Estimates, from a fitted model

For each compound: ML-estimated ΔH_f [eV/atom]; ML-estimated Debye temperature [kelvins]; ML-estimated Young's modulus [gigapascals]; ML-estimated bulk modulus B [GPa]; ML-estimated volume per atom [Å³]
Hf5Ga0.04Al0.12Sn3 | -0.55, 250, 150, 116, 22
ScPd2 | -0.8, 290, 142, 147, 16.5
FeSCl | -0.8, 260, 48.7, 29.7, 19.4
MnSiPd2 (Fm-3m) | -0.57, 260, 104, 151, 14.2
La0.4Mg0.6Au2Fe | -0.34, 200, 95, 105, 18.0
Sm0.04Ce0.96CoO2.982 | -2.7, 410, 170, 162, 11.8
Zn4TeO7 | -1.6, 420, 141, 152, 11.2
Co3Sn0.91In1.09S2 | -0.40, 360, 155, 110, 15.7